Machine-learning estimates, not calculations

ML-predicted HSE06 gives substitutional Ga on the Mg sublattice beside As in place of one O atom in rock-salt MgO (remark: shallow levels aren't counted) a ε(+2/+1) − E_V of 1.58 eV.
surrogate HSE06 predicts that the Zn_Ge-C_i complex in Ge-I has a binding energy associated with Zn_Ge(-2) + C_i(+1) → Zn_Ge–C_i(-1) of 1.08 eV.
surrogate HSE06 gives substitutional Br on the O sublattice next to Zr replacing an Al atom in rhombohedral LaAlO3 (R-3c) a binding energy evaluated at the valence band's top of -0.29 eV.
ML-predicted HSE06 predicts that Li on Si's site next to Si on N's site in beta-Si3N4 has a binding energy when E_F lies at mid-gap of 4.09 eV.
ML-predicted HSE06 gives the Ba_Al-Ge_Al complex in wurtzite AlN (remark: shallow levels aren't counted) an energy of the 0/-2 transition below the conduction band bottom of 0.53 eV.
ML-HSE06 gives the Fe_Si-Te_O complex in orthorhombic Si2N2O (remark: shallow levels aren't counted) a -1/-2 level relative to the VBM of 4.49 eV.
estimated HSE06 gives the V_Zn-Li_i pair in wurtzite ZnO (P63mc) an energy gain upon v_Zn(0) + Li_i(+1) → v_Zn–Li_i(+1) of 1.16 eV.
ML-estimated HSE06 predicts that Ti occupying one Ga site immediately neighbouring one Ga atom in an interstitial position in monoclinic Ga2O3 has a binding energy, neutral complex from neutral partners of 0.29 eV.
estimated HSE06 predicts that a complex of a Sb atom occupying a Zn site and a Ga vacancy in crystalline InGaZnO4, with Ga and Zn ordered in rows has a binding energy (positive if they attract) (Sb_Zn(+3) + v_Ga(-1) → Sb_Zn–v_Ga(+2)) of 1.88 eV.
estimated HSE06 gives a complex of gallium on the cadmium site and a carbon interstitial in zinc-blende CdTe an equilibrium binding energy at the conduction band's bottom of 0.34 eV.
ML-estimated HSE06 predicts that Pd at a C site paired with an extra, interstitial Na atom in 4H-SiC has an association energy for Pd_C(-2) + Na_i(+1) → Pd_C–Na_i(-1) of 1.47 eV.
ML-estimated HSE06 predicts that Ni on B's site next to interstitial Cl in h-BN has a complex binding energy, Ni_B(-1) + Cl_i(+1) → Ni_B–Cl_i(0) of 2.57 eV.
ML-HSE06 predicts that Mg occupying one In site directly beside As occupying one O site in bixbyite In2O3 has a neutral-state association energy of 2.18 eV.
ML-estimated HSE06 predicts that a Na_Zr substitution beside a Li atom occupying a Zr site in monoclinic ZrO2 has a reaction energy gain for Li_Zr(+1) + Na_Zr(-1) → Li_Zr–Na_Zr(0) of 1.45 eV.
estimated r2SCAN gives the -1 state of Zn-site Ti with an adjacent Zn vacancy in zinc-blende ZnS a long-range migration barrier of 1.52 eV.
ML-r2SCAN gives mobile interstitial Fe with charge +2 in GeO2 (rutile) a migration barrier of 1.07 eV.
ML-estimated HSE06 predicts that F at an O site paired with a Na interstitial in monoclinic HfO2 (remark: shallow levels aren't counted) has a transition level above valence band (-1/-2) of 5.63 eV.
estimated r2SCAN gives W atom at an interstitial site [+6] in Al2O3 (corundum) a migration barrier of 4.94 eV.
ML-estimated r2SCAN predicts that the interstitial S atom in charge state +2 in bixbyite Y2O3 has a rate-limiting migration barrier of 1.56 eV.
ML-predicted r2SCAN gives interstitial Re [0] in SiGe (F-43m) (ordered zinc-blende) an energy barrier for diffusion (excluding formation) of 1.25 eV.
surrogate HSE06 gives Y on the W sublattice paired with one Mn atom in an interstitial position at nearest-neighbour distance in bulk 2H-WS2 (remark: shallow levels aren't counted) a transition level above valence band (0/-1) of 1.49 eV.
estimated HSE06 predicts that one I atom in place of a host N atom directly beside Ti occupying one Ga site in wurtzite GaN (remark: shallow levels aren't counted) has a ε(+2/0) referenced to the valence band edge of 2.87 eV.
surrogate HSE06 gives As on the Hf sublattice paired with O at an interstitial site at nearest-neighbour distance in HfZrO4 (Pc) (an ordered alloy) a binding energy (positive if they attract) (As_Hf(+1) + O_i(+1) → As_Hf–O_i(+2)) of 0.37 eV.
estimated r2SCAN gives the -4 state of vacancy-mediated Sr_In (V_In partner) in zinc-blende InP a kinetic barrier to long-range diffusion of 1.99 eV.
surrogate HSE06 gives a nearest-neighbor pair of a potassium interstitial and arsenic in place of one carbon atom in C (Fd-3m) (remark: shallow levels aren't counted) a transition level for 0/-1 relative to the VBM of 5.08 eV.
ML-predicted HSE06 gives Ga occupying one Cu site immediately neighbouring a single N atom replacing O in cuprite Cu2O a binding energy evaluated at the valence band's top of 1.08 eV.
ML-HSE06 predicts that the first-neighbour pair formed by one Ge atom in place of a host Ga atom and the H_i defect in ZB GaAs has a binding energy (Fermi level at the conduction band's bottom) of 0.75 eV.
surrogate HSE06 predicts that a Cu_Ti substitution next to a Fe_Sr substitution in tetragonal SrTiO3 (remark: shallow levels aren't counted) has a transition level for -2/-3 relative to the VBM of 1.94 eV.
ML-predicted HSE06 predicts that Pd on interstitial sites carrying total charge 0 in garnet Y3Al5O12 has an activation energy for migration of 0.53 eV.
ML-estimated HSE06 predicts that the Ta_La-Be_i pair in hexagonal La2O3 (P-3m1) has a neutral-state association energy of 0.58 eV.
ML-estimated HSE06 gives the Li_Zn-Ta_Zn complex in zinc-blende ZnSe a charge-neutral pair binding energy of 2.68 eV.
ML-HSE06 gives a cobalt atom at an interstitial site paired with a chromium interstitial in diamond cubic Si a binding energy of the complex formed via Co_i(+1) + Cr_i(+1) → Co_i–Cr_i(+2) of -0.09 eV.